- junction between InxGa1−xAs (x = 0.9375) and AlxGa1−xSb (x = 0.4375), pseudomorphic on InAs(001): ML-HSE06 + SOC (remark: this method failed a lab check) band offset VBM(In0.9375Ga0.0625As) − VBM(Al0.4375Ga0.5625Sb) -0.43 eV